Machine-learning estimates for known or invented materials

At the ML-DFT (r2SCAN) level, orthorhombic SeTe₃Zn₄ (Pmn2₁) shows a hole DOS mass mdh of 1.0 m_e. At the ML-DFT (r2SCAN) level, monoclinic Se₃SiTeZn₂ (Pm) shows a hole DOS mass mdh of 1.0 m_e.